Estimates, from a fitted model

# ML-estimated zero-frequency dielectric constant; ML-estimated melting temperature T_m [K]
GdBiO3 = 26.7 1687
TbNbSiO6 = 18.4 1936
Nb2CdTeGeS6 = 18.7 1242
CsHfGaS4 = 11.5 1356
Ca2Ti(SiO4)2 = 20.0 1640
Co0.21Sn0.79PbO3 = 42.9 1472
Cr2SiS4 = 10.5 1431
ScZn2PO6 = 12.6 1629